Machine-learning estimates for known or invented materials.

B15H18N2O2S (P-1, No. 2)
functional: ML-r2SCAN+rVV10
electron effective mass: 8.1 m_e